ML-r2SCAN+rVV10 gives bilayer Hg3Sn2O5(OH)4 (remark: this method failed a lab check) a work of separation of 0.501 J/m².
ML-r2SCAN+rVV10 with HSE06 band edges gives Cmce P(010) on P42/mnm SnO2(100), fit 2 a valence offset (film less substrate) of 3.48 eV.
ML-r²SCAN predicts that AgAlO2 (P4) has a mean linear thermal expansion at 300 K of 5.4 ppm/K.
ML-r²SCAN predicts that Mg8SnIr7F48 (R-3) has a shear modulus of 27.6 GPa.
ML-r2SCAN with HSE06 band edges gives LaCu2 on 6H-SiC(0001) (remark: this method failed a lab check) an electron barrier of 1.00 eV.
ML-r²SCAN predicts that Ca2Zr5In3Ni4 (Pmma) has a bulk modulus of 83 GPa.
ML-r²SCAN predicts that a neutral vacant Zr site (Vac_Zr) in Cs2Cu2ZrSe4 (P1) (in the zirconium-rich limit) has a formation energy of 5.49 eV.
ML-r²SCAN gives Zr3N4 (P21/m) a mean linear thermal expansion at 300 K of 7.9 ppm/K.
ML-HSE gives Dy6Tl5Sb5O24 (I-43m) (remark: 4f levels left out) a predicted band gap of 2.95 eV.
ML-r²SCAN gives the interface between largely disordered BaV and Al2O3 (remark: a learned potential made the glass) a unrelaxed work of separation of 2.78 J/m².
ML-r²SCAN predicts that non-crystalline SiSrYOxNy (Si:Sr:Y = 45:29:26, O:N = 69:31) (remark: a learned potential made the glass) has a formation energy of -2.68 eV/atom.
ML-r²SCAN gives the (0001) face of Mg3Mo2H18 (P-3) (from the bulk band edges) an ionization energy of 7.22 eV.
ML-r2SCAN+rVV10 with HSE06 band edges predicts that Ge2Sb2Te5(0001) (P-3m1) on a CdO(100) (Fm-3m) substrate has a valence offset (film less substrate) of 0.82 eV.
ML-r²SCAN predicts that the (101) face of W2Ir3Ga (P4/mmm) has a work function of 4.86 eV.
ML-HSE06 + spin-orbit coupling predicts that the junction between Ga0.0625In0.9375As and In0.0625Al0.3125Ga0.625As on InP(001) (remark: this method failed a lab check) has a hole barrier from the first layer into the second of 0.14 eV.
ML-r²SCAN predicts that a neutral vacant O site (Vac_O) in TlTi5O4Te2 (P4/mmm) (in the oxygen-rich limit) has a formation energy of 5.63 eV.
ML-r²SCAN predicts that the (102) surface of Sr3ZrCu6Ir2 (P4/mmm) has a work function of 3.05 eV.
ML-r²SCAN predicts that Hf3TiFe4Co (P4/nmm) has a phonon-limited resistivity at 300 K of 15.4 μΩ cm.
ML-r²SCAN gives the (100) surface of Cr6Si6Ni5Ir3 (P4/mmm) a work function of 4.54 eV.
ML-r²SCAN gives La3Fe3Bi2C (P3m1) a predicted band gap of 0.00 eV.
ML-r²SCAN gives the ScPd2Ga/InP(110) metal-semiconductor junction an interface energy of 0.25 J/m².
ML-r²SCAN gives Np4Ta3Pt2N4 (Imm2) a formation energy of -1.20 eV per atom.
ML-r2SCAN+rVV10 with HSE06 band edges gives GeTe(100) (Fm-3m) on a Mg2GeO4(110) (Fd-3m) substrate a valence offset (film less substrate) of 3.80 eV.
ML-r²SCAN gives Ce3Cr2N6 (I4/mmm) a predicted band gap of 0.00 eV.
ML-r²SCAN gives the (31-2) surface of K4FrNb5O15 (C2/m) an adsorption energy of NH3 by r2SCAN of -1.08 eV.
ML-r2SCAN+U gives the (010) face of CoAl3O6 (Pc) (from the bulk band edges) an ionization energy of 7.59 eV.
ML-r2SCAN+rVV10 predicts that amorphous Sb63Nb19Al18 oxynitride with 22% N (remark: a learned potential made the glass) has a formation energy of -1.82 eV/atom.
ML-r2SCAN+rVV10 predicts that AgAlGeTe4 (I-4) has a formation energy of -0.24 eV per atom.
ML-HSE predicts that Zn on the Mg site (Zn_Mg) in magnesium selenate (Pnma) (remark: further charges may be stable) has a transition level above valence band (0/-1) of 5.31 eV.
ML-r2SCAN+U gives MnW2O6 (Pbcn) (temp. 300 K) an isotopically pure lattice thermal conductivity of 5.7 W/(m K).
ML-r2SCAN+rVV10 predicts that a Ti(0001) coating on C49-type TiSi2(001) (remark: this method failed a lab check) has a work of separation of 4.37 J/m².
ML-r2SCAN+rVV10 gives non-crystalline Zn0.39Sn0.38Ga0.23O1.495 (remark: a learned potential made the glass) a density of 6.03 g/cm³.